Surrogate-model predictions for real and hypothetical materials (not first-principles results):

With ML-r2SCAN+rVV10 with HSE06 band edges, we obtain for Ga₂O₃(0001) (R3̄c) deposited on CaSnO₃(0001) (R3̄) a valence offset (film less substrate) of 0.46 eV.